Neural-network predictions for known or invented materials

Calculations on Mg3PSe4Cl in P6_3mc, #186 with ML-r²SCAN+rVV10 yield a pressure derivative of the band gap of -27 meV/GPa. Calculations on ZnMgSe2 in P-1 with ML-r²SCAN+rVV10 yield a pressure derivative of the band gap of 69 meV/GPa. Calculations on C22H22ZnN8O6P2 in P-1, #2 with ML-r²SCAN+rVV10 yield a pressure derivative of the band gap of -78 meV/GPa. With ML-r2SCAN, we obtain for Ba3PdBi2 in Pnma, #62 a pressure derivative of the band gap of -5 meV/GPa. Calculations on Gd3Tm3Mn2O12 in Cmc2_1, #36 with ML-r²SCAN+U (remark: 4f levels left out) yield a pressure derivative of the band gap of -5 meV/GPa. With ML-r2SCAN, we obtain for K3In(OH)6 in R-3c, #167 a pressure derivative of the band gap of 108 meV/GPa. Calculations on Ba6Co5O15 in R32, #155 with ML-r²SCAN+U yield a pressure derivative of the band gap of -10 meV/GPa. With ML-r²SCAN+U+rVV10, we obtain for Rb2PdBr4 (rubidium tetrabromopalladate(II)) in Pnma, #62 a pressure derivative of the band gap of -89 meV/GPa.